Predictions of a model fitted to DFT for real and hypothetical materials.

Formula  Space group  Functional  Maximum atomic magnetic moment μ_max [μ_B]
CaCrF₆  P3₁, #144  ML-r2SCAN meta-GGA  1.60